Approximate values: calculated results with some random noise added.

Approximate HSE06 hybrid DFT migration barrier for 3D diffusion for C migration by the interstitial mechanism in InP (F-43m, zinc-blende, charge +2): 1.43 eV.
At the approximate r2SCAN meta-GGA level, the interface segregation energy E$_{seg}$ with respect to bulk Si for Sn in place of Ge or Si at the interface of Ge on Si(001) (1.69×10¹⁴ per cm²) is about -0.08 eV.
Entry for NiSi2 on Si(001), with segregated As (remark: this method failed its lab check): approximate r2SCAN with HSE06 band edges Φ$_{Bp}$ = about 1.27 eV.
The approximate PBE0 result for the E$_{b}$ for $\mathrm{Be_{B}}^{-}$ + $\mathrm{C_{B}}^{-}$ ⇌ ($\mathrm{Be_{B}}$-$\mathrm{C_{B}}$)$^{2-}$ (positive = bound) of a beryllium substitutional on boron paired with a carbon substitutional on boron ($\mathrm{Be_{B}}$–$\mathrm{C_{B}}$) in cubic BN is -0.33 eV.
In approximate r2SCAN (VASP, on a learned potential's structure, cutoff ev: 450, mesh ang: 32, semicore: True), the per-defect segregation energy associated with a (11-21) grain boundary in Ru with interstitial S at sites 1 and 2 and substitutional S at the loose site is about -1.95 eV.
[approximate r2SCAN+rVV10 with HSE06 band edges] The Φ$_{Bn}$ for Au(001) on Si3N4(10−10) (β-silicon nitride structure) is about 3.9 eV.
